Estimated by a model fitted to DFT

formula	space group	case	method	remark	result
monoclinic HfO2	P21/c	Ag on Hf's site next to In on Hf's site	estimated HSE06	shallow levels aren't counted	transition level above valence band (0/-1) 0.85 eV
SiC	P63mc	W migration by the vacancy mechanism, 4H, on Si's site, paired with a vacancy of Si, charge 0	ML-estimated HSE06	-	migration barrier 5.6 eV